A fitted model's guesses for materials that may not exist:

ML-r2SCAN+rVV10 predicts that the Li-terminated LiAlO2(101)/AgMg(110) interface (remark: this method failed a lab check) has a work of interfacial separation per unit area of 0.7 J/m^2.
ML-r2SCAN+rVV10 predicts that the Ti2N(101)/RuAl(110) interface (remark: this method failed a lab check) has a work of interfacial separation per unit area of 3.5 J/m^2.
ML-r2SCAN+rVV10 predicts that the Sr-terminated SrSnO3(010)/Bi(0001) interface (remark: this method failed a lab check) has a work of interfacial separation per unit area of 0.4 J/m^2.
ML-r2SCAN+rVV10 gives the HfN(001)/Pt(001) interface (remark: this method failed a lab check) a work of interfacial separation per unit area of 4.6 J/m^2.